formula & space group & system & functional & remark & result \\
\hline
Cd7ZnTe8 & F-43m & interstitial Na & an ML model of the study of a defect (r2SCAN+rVV10, against HSE06's band edges) & further charges may be stable & defect's formation energy in mid-gap, under the growth that favours it 0.21 eV \\
AgCl₃Li₂ & C2/m, no. 12 & - & ML-r²SCAN & - & shear modulus 14.2 GPa \\
Fe₂O₅Tl & Pbam, no. 55 & - & ML-r2SCAN+U & without LO-TO splitting & highest zone-center phonon frequency 665 cm-1 \\
Ta2O5 & P1 & - & ML-r²SCAN & - & hole mass 3.15 m_e \\
Bi₂Ga₂O₇Sr & R32, no. 155 & - & ML-HSE06 & - & static dielectric constant 10.9 \\
FeO₅SiY & C2/c, no. 15 & (001) slab, from the bulk band edges & ML-r²SCAN & - & ionization energy 6.53 eV \\
Pt₃Sn(111) coating on YPO₄(100) (zircon type) & - & - & ML-r2SCAN+rVV10 & this method failed a lab check & work of separation 0.74 J/m² \\
Au₂CdP₈ & P2₁/c, no. 14 & - & ML-r2SCAN+rVV10 & - & bulk modulus 75 GPa \\
pyrochlore Nb₂O₇Y₂ & - & - & ML-HSE06 & - & predicted band gap 0.73 eV \\
monolayer PtSe2 on Sn(101) & - & - & ML-r2SCAN+rVV10 with HSE06 band edges & this method failed a lab check & electron barrier 0.73 eV \\
CoGa₂IrPd₂Si₂ & P3̄m1, no. 164 & - & ML-r²SCAN & - & plasma frequency 4.98 eV \\
magnesium dititanate & C2/m, no. 12 & - & ML-r²SCAN & - & electronic permittivity 4.65 \\
Ru(0001) (P6₃/mmc)/AlP(110) (F4̄3m) contact & - & - & ML-r2SCAN+rVV10 with HSE06 band edges & this method failed a lab check & electron barrier 0.49 eV \\
In₁₄SbSn & Amm2, no. 38 & - & ML-r²SCAN & - & predicted band gap 0.00 eV \\
Ba3Mg3Tl4V8O32 & P21/c & - & ML-r²SCAN & - & bulk modulus 72 GPa \\
Ca6RuO7(OH) & I4mm & (110) surface & ML-r²SCAN & - & surface energy 0.87 J/m2 \\